Estimated by a model fitted to DFT

| Crystal | Theory | Remark | W$_{sep}$ [J m-2] |
|---|---|---|---|
| film of rhombohedral Bi (01-15) on tetragonal LaCuOS (101) | ML-r²SCAN+rVV10 | this method failed a lab check: work of separation | 0.5 |
| film of hexagonal YCu$_{5}$ (10-10) on trigonal NiTe$_{2}$ (0001) | ML-r²SCAN+rVV10 | - | 2.1 |
| film of face-centered cubic Pd (100) on orthorhombic MoGe$_{2}$ (101) | ML-r²SCAN+rVV10 | - | 3.9 |
| Pm-3m PrMg(100) on P4/nmm Ba2OTe(001) | ML-r²SCAN+rVV10 | this method failed a lab check: work of separation | 0.4 |
| film of cubic LaPd$_{3}$ (110) on orthorhombic Cr$_{3}$C$_{2}$ (001) | ML-r²SCAN+rVV10 | - | 3.3 |
| Fm-3m ThGe(100) on Pm-3m TmMg(100) | ML-r²SCAN+rVV10 | - | 2.2 |
| Ca(111) on WSi-ended W5Si3(110) (W5Si3 structure) | ML-r²SCAN+rVV10 | this method has passed no lab check, and failed one on pairs that react | 2.5 |
| film of hexagonal MgTe (10-10) on rhombohedral GaBO$_{3}$ (10-14) | ML-r²SCAN+rVV10 | - | 0.9 |
| Re (0001) in contact with VSi-terminated V$_{3}$Si (001) | ML-r²SCAN+rVV10 | this method has passed no lab check, and failed one on pairs that react | 5.5 |
| film of hexagonal Mo$_{2}$GaC (0001) on tetragonal CdAs$_{2}$ (100) | ML-r²SCAN+rVV10 | this method failed a lab check: work of separation | 2.6 |
| film of rhombohedral Bi$_{4}$Se$_{3}$ (0001) on rhombohedral Y$_{2}$C (0001) | ML-r²SCAN+rVV10 | - | 2.5 |
| film of tetragonal NbP (001) on hexagonal CaIn$_{2}$P$_{2}$ (0001) | ML-r²SCAN+rVV10 | this method failed a lab check: work of separation | 2.7 |
| film of tetragonal TiH$_{2}$ (101) on cubic CaSe (100) | ML-r²SCAN+rVV10 | this method failed a lab check: work of separation | 0.5 |
| P42/mnm CoGa3(111) on I4/mmm Cs2HgO2(101) | ML-r²SCAN+rVV10 | this method failed a lab check: work of separation | 1 |
| film of trigonal Ti$_{2}$O (10-10) on cubic CoGa (110) | ML-r²SCAN+rVV10 | - | 4.2 |
| film of cubic Cu$_{3}$Au (110) on rhombohedral Ni$_{3}$S$_{2}$ (10-11) | ML-r²SCAN+rVV10 | - | 1.9 |